Estimates from a network trained on simulations for known or invented materials (not first-principles results)

## HfCu₅Al₇ in Imm2
ML-r2SCAN results
phonon-limited resistivity at 300 K: 14.4 μΩ cm

## TcW₄O₁₂ in Immm
ML-r2SCAN results
energy of formation: -2.08 eV/atom

## β-AlGaO3/β-Ga2O3 on β-Al1.25Ga0.75O3(010)
an ML model of a dielectric-dependent hybrid with spin–orbit coupling results
remark: this method failed a lab check
electron barrier from the first layer into the second: -1.18 eV

## a-W-Hf-Al-O (cation ratio W:Hf:Al = 75:16:9)
ML-r2SCAN with HSE06's shift results
remark: a learned potential made the glass; this method failed a lab check
predicted Tauc gap: 4.14 eV

## GaF₃ (gallium fluoride) in Pmmn, (1 0 0) slab, from the bulk band edges
ML-HSE06 results
ionization energy: 12.06 eV

## ZnWTa₂O₈ in P-42₁m
ML-HSE06 results
remark: without LO-TO splitting
top optical phonon: 903 cm-1

## tetragonal IrO₂(100) deposited on cubic Mg₂Sn(111)
ML-r2SCAN+rVV10 results
remark: this method failed a lab check
work of separation: 2.73 J/m²

## ZrOs deposited on Si(111), with interfacial As
ML-r2SCAN with HSE06 band edges results
remark: this method failed a lab check
electron barrier: 0.29 eV

## MgNiW in P2₁3
ML-r2SCAN results
predicted band gap: 0.00 eV

## NdBaV4 in F-43m
ML-r2SCAN results
plasma frequency: 2.36 eV

## PbEr4La3 in I4/mmm, (100) surface
ML-r2SCAN+rVV10 results
surface energy: 1.00 J/m2

## Pd (palladium) in Fm-3m, Cr as a dilute alloying solute
ML-r2SCAN results
heat of solution from its element: -0.69 eV

## Co₅FeSi₆O₁₈ in P-1, at 300 K
ML-r2SCAN+U results
isotopically pure lattice thermal conductivity: 4.1 W/(m K)

## Hf₁₅In₃B₆Au₂C₄ in P2/m
ML-PBEsol results
phonon-limited resistivity at 300 K: 48 μΩ cm

## SrSe₂F₁₀ in C2/c, (0 1 0) slab
ML-r2SCAN+rVV10 results
surface energy: 0.25 J/m2

## Fm-3m NaCl(110) on Cmc21 K2Se3(100), fit 2
ML-r2SCAN+rVV10 with HSE06 band edges results
valence offset (film less substrate): -2.80 eV

## Si3Al2S3 in R-3
ML-HSE06 results
predicted band gap: 1.45 eV

## iron-titanium metallic glass (77 at.% Fe and 23 at.% Ti)
ML-r2SCAN results
remark: a learned potential made the glass; the modulus is about 15% above a fully relaxed glass's
Young's modulus: 130 GPa

## tetragonal La₂BiO₂(101) deposited on hexagonal MoS₂(0001)
ML-r2SCAN+rVV10 results
remark: this method failed a lab check
work of separation: 0.67 J/m²

## Al3Si2C4 in P-1, at 300 K
ML-r2SCAN results
isotopically pure lattice thermal conductivity: 29.3 W/(m K)

## YB₂ deposited on InGaP₂(001)
ML-r2SCAN results
interface energy: -0.07 J/m²

## La₂ScZn₃Au₂O₄ in P4/mmm
ML-r2SCAN results
predicted band gap: 0.00 eV

## ScMnSi in P-62m, (30-32) slab
ML-r2SCAN results
work function: 3.75 eV

## a-(Ti₀.₅₆Si₀.₄₄)O₂
ML-r2SCAN results
remark: a learned potential made the glass
static dielectric constant: 10.9